Neural-network predictions for known or invented materials (not calculations).

Calculations on CsKCdCl4 (space group P21/m, No. 11) with ML-r²SCAN yield a band gap Eg neglecting spin-orbit coupling (r2SCAN) of 4.47 eV. With ML-r²SCAN, we obtain for TiTl4GaF11 (space group P-1, No. 2) a band gap Eg neglecting spin-orbit coupling (r2SCAN) of 3.57 eV. With ML-r²SCAN, we obtain for C9H12N4O3 (space group P-1, No. 2) a band gap Eg neglecting spin-orbit coupling (r2SCAN) of 3.15 eV. With ML-r²SCAN, we obtain for K3Nb2RuO11 (space group C2/c) a band gap Eg neglecting spin-orbit coupling (r2SCAN) of 0.96 eV. With ML-r²SCAN, we obtain for C16H15NO3S2 (space group P-1, No. 2) a band gap Eg neglecting spin-orbit coupling (r2SCAN) of 2.62 eV. With ML-r²SCAN, we obtain for RhGaBr4 (space group C2/m) a band gap Eg neglecting spin-orbit coupling (r2SCAN) of 1.35 eV. Calculations on ThAgPO (space group P4/nmm, No. 129) with ML-r²SCAN yield a band gap Eg neglecting spin-orbit coupling (r2SCAN) of 0.24 eV. With ML-r²SCAN, we obtain for Al2InGa3Se9 (space group P3, No. 143) a band gap Eg neglecting spin-orbit coupling (r2SCAN) of 1.69 eV. With ML-r²SCAN, we obtain for C2H2BK3IP (space group P21/c, No. 14) a band gap Eg neglecting spin-orbit coupling (r2SCAN) of 3.22 eV. With ML-r²SCAN, we obtain for Rb5LiO2Te (space group P4/mmm, No. 123) a band gap Eg neglecting spin-orbit coupling (r2SCAN) of 1.29 eV. Calculations on LiRb5Br2F4 (space group Amm2, No. 38) with ML-r²SCAN yield a band gap Eg neglecting spin-orbit coupling (r2SCAN) of 5.00 eV. With ML-r²SCAN, we obtain for CaGeTe2 (space group Pmc21, No. 26) a band gap Eg neglecting spin-orbit coupling (r2SCAN) of 0.75 eV. With ML-r²SCAN, we obtain for La4AlGa3W4O24 (space group Pmmn, No. 59) a band gap Eg neglecting spin-orbit coupling (r2SCAN) of 3.39 eV. Calculations on La2Co2O3S2 (space group I4/mmm) with ML-r²SCAN yield a band gap Eg neglecting spin-orbit coupling (r2SCAN) of 0.84 eV. Calculations on B6N6H10 (space group C2/c, No. 15) with ML-r²SCAN yield a band gap Eg neglecting spin-orbit coupling (r2SCAN) of 4.80 eV. Calculations on Ge15H8Br2O3 (space group P-1, No. 2) with ML-r²SCAN yield a band gap Eg neglecting spin-orbit coupling (r2SCAN) of 1.49 eV.